| compound | symmetry | system | theory | remark | result |
|---|---|---|---|---|---|
| Y3CuSrSe7 | P6_3, #173 | (10-10) face | ML-r2SCAN+rVV10 | - | ionization energy 5.2 eV |
| zinc iodide | P2_13, #198 | (100) face | ML-r²SCAN | - | E_surf 0.1 J/m2 |
| Ir(111) on SiC(11−20) (4H structure) | - | - | ML-r2SCAN+rVV10 with HSE06 band edges | - | electron Schottky barrier 1.8 eV |
| monoclinic Ta2Se3(10-1) contact to monoclinic Te2O5(001) | - | - | ML-r2SCAN+rVV10 with HSE06 band edges | this method failed a lab check | electron Schottky barrier 0.4 eV |
| YMgIn | P-62m, #189 | migration of the indium interstitial, path: the easiest | ML-r2SCAN on a learned potential's paths | - | E_m 0.6 eV |
| In0.375Ga0.625As0.875Sb0.125/InP interface, strained to InP (001) | - | - | ML-HSE06 with spin–orbit coupling | this method failed a lab check | barrier height for holes going from the first layer to the second layer 0.6 eV |
| CuAu(101) on Li2O(111) (antifluorite type) | - | - | ML-r2SCAN+rVV10 with HSE06 band edges | - | electron Schottky barrier 5.2 eV |
| Dy3GaO6 | Cmc2_1, #36 | - | ML-r2SCAN0 | - | formation energy per atom -3.5 eV per atom |
| Mo3P/SiGe(110) Schottky junction | - | - | ML-r2SCAN with HSE06 band edges | this method failed a lab check | electron Schottky barrier 0.7 eV |
| MgMn2Pt3 | P4/mmm | - | ML-r²SCAN | - | predicted E_g 0.0 eV |
| Mg6ZnCdIn | P-1 | - | ML-r²SCAN | - | formation energy per atom 0.0 eV per atom |
| indium phosphate | Cmcm, #63 | B_O defect, growth conditions giving the lowest defect formation energy | ML-r2SCAN with HSE06 band edges | further charges may be stable | midgap formation energy 3.8 eV |
| SrMnOS | C2, #5 | - | ML-r²SCAN | - | CBM effective mass 0.7 m_0 |
| Be3Se2Cl2 | P-4m2, #115 | - | ML-HSE | - | formation energy per atom -1.1 eV per atom |
| Y5Cu | C2/m, #12 | - | ML-r²SCAN | - | Drude plasma energy ħΩ_p 2.2 eV |
| melt-quenched amorphous molybdenum-phosphorus-carbon (5 at.% Mo, 18 at.% P and 77 at.% C) | - | - | ML-r²SCAN | a learned potential made the glass; the modulus is about 15% above a fully relaxed glass's | modulus of elasticity 162 GPa |